compound	theory	remark	barrier height Φ_Bn [eV]
PdAs2 on 3C-SiC(001)	ML-r²SCAN with HSE06 band edges	this method failed a lab check	0.6
YSn3/gallium antimonide (110) metal-semiconductor junction	ML-r²SCAN with HSE06 band edges	this method failed a lab check	0.3
HfSi on AlGaN2(000-1)	ML-r²SCAN with HSE06 band edges	this method failed a lab check	1.5
InBi on 4H-SiC(000-1)	ML-r²SCAN with HSE06 band edges	this method failed a lab check	2.6